Approximate values from a learned model for real and hypothetical materials (not first-principles results)

* W7Sb(P2O7)8 [P-1]: ML-r2SCAN+U shear modulus 37.0 GPa